Task: estimate the ML-DFT-r2SCAN result for a stack with a mixed oxide of uranium (75%) and bismuth (25%) between amorphous SiO₂ and amorphous HfO₂ (remark: a learned potential made the glass; this method failed a lab check; the HfO2 is largely crystalline).
Answer: change in threshold voltage -0.320 V